crystal; method; remark; ideal work of separation [J/m^2]
cubic GaN(110) with a Nd2S3(101) overlayer, lattice match 3; ML-r2SCAN+rVV10; this method failed a lab check; 1.01